Estimates, from a fitted model

Columns: ML-estimated atomic volume [Å³ per atom]; ML-estimated bulk modulus B [GPa]; ML-estimated enthalpy of formation ΔH_f [eV atom⁻¹]; ML-estimated melting temperature [K]
CuK3Te2: 38.4, 16, -1.0, 981
TaYCa2O6: 13.06, 150, -3.5, 2642
W5V3K: 17.35, 140, 0.07, 2206
Na0.4Rb1.6Ti2Re2O (No. 139): 21.8, 48, -0.75, 1386
Al7Au: 16.96, 100, -0.19, 1015
Co7Tl4P6O24: 13.40, 55, -2.0, 1246
ZnH4PtO2F6: 10.28, 35, -1.6, 600
F222 Y1.96Tb0.04CrVO8: 13.19, 140, -3.0, 1885
TaDySr2O6: 14.15, 150, -3.5, 2832
Ca3SrSe4: 27.0, 51, -2.3, 2178
HoBa2C2O6F3: 13.77, 67, -3.1, 1308
Ir3Al2Na6K6F30: 14.15, 37, -2.8, 884
YSbO4: 12.62, 160, -2.7, 2086
BSi6Sb2H4SeF3: 18.89, 22, -0.67, 662
I-4 AgTlHgGeSe4: 26.5, 33, -0.29, 835
Sn6Ga6PrKS17: 24.5, 32, -0.8, 1035
Dy3.6Ho0.4RuCd: 25.8, 66, -0.36, 1247
Pb2Ga3TbO8: 15.33, 76, -2.2, 1495
DyNbCa2O6: 13.08, 140, -3.4, 2514
YVSrO5: 14.07, 90, -3.3, 1789
B2Ru2O7: 9.25, 210, -1.8, 1507
SrSc2Te4: 30.5, 45, -1.6, 1589
TaCs3CO8: 18.77, 31, -1.9, 1062
RhSm(SeO3)3: 14.35, 48, -1.5, 1063
HfSi0.6Ge0.4O4: 10.67, 250, -3.3, 2048
MnRe2F12: 14.05, 22, -2.3, 598
Ce4Ge2S3O7: 16.64, 100, -2.9, 2033
Zn6Te3Cl2O12: 15.12, 51, -1.5, 1204
Pt2Ti4P: 15.19, 200, -1.0, 1948
NdO0.31F0.69BiS2: 21.9, 68, -1.9, 1439
BiAgH6N2O4F6: 11.27, 21, -1.1, 441
LiCa(SO4)F: 11.71, 59, -2.6, 1105